Surrogate-model predictions

crystal; method; remark; work of separation [J/m²]
PtSi (111) with an Ag (001) overlayer; ML-r2SCAN+rVV10; this method has passed no lab check, and failed one on pairs that react; 2.1
rhombohedral B13C2 (0001) deposited on trigonal HfSe2 (0001); ML-r2SCAN+rVV10; this method failed a lab check: work of separation; 0.74